{"formula": "Zr3Ti9N4Cl8", "sg": "Cmmm", "xc": "ML-r2SCAN meta-GGA", "estimated band gap E_g [eV]": 0.00}
{"formula": "Ca2LaCu", "sg": "Cmcm", "case": "(010) surface", "xc": "ML-r2SCAN meta-GGA", "WF [eV]": 2.71}